Estimates from a network trained on simulations for known or invented materials:

| compound | theory | remark | static dielectric constant |
|---|---|---|---|
| amorphous Si58La22Na16Hf4 oxide | ML-r2SCAN | a learned potential made the glass | 9.1 |
| amorphous Na71Ti15Y14 oxide | ML-r2SCAN | a learned potential made the glass | 11.1 |
| Lu0.4As0.31Se0.29 glass | ML-r2SCAN | a learned potential made the glass | 17.4 |
| Ga0.29Mg0.28Hf0.13Te0.3 glass | ML-r2SCAN | a learned potential made the glass | 18.1 |
| silicon boron oxynitride glass (B/(Si+B) = 0.41, N/(N+O) = 0.24) | ML-r2SCAN | a learned potential made the glass | 4.32 |
| Te0.47Nb0.29Ti0.24O2.145 glass | ML-r2SCAN | a learned potential made the glass | 25.2 |
| Zr0.5Ta0.23Y0.16Mg0.11O1.925 glass | ML-r2SCAN | a learned potential made the glass | 21.3 |
| amorphous Ge19In9Se72 | ML-r2SCAN | a learned potential made the glass | 10.2 |
| Si0.28As0.29Te0.14Se0.29 glass | ML-r2SCAN | a learned potential made the glass | 9.3 |
| magnesium silicon boron oxynitride glass (Si/(Mg+Si+B) = 0.38, B/(Mg+Si+B) = 0.14, N/(N+O) = 0.22) | ML-r2SCAN | a learned potential made the glass | 7.8 |
| W0.9Zr0.08La0.02O2.89 glass | ML-r2SCAN | a learned potential made the glass | 11.9 |
| amorphous K62Hf38 oxide | ML-r2SCAN | a learned potential made the glass | 11.4 |